Y3N2 (space group P-3m1), (0001)-oriented surface | ML-r2SCAN+D4 | work function 4.01 eV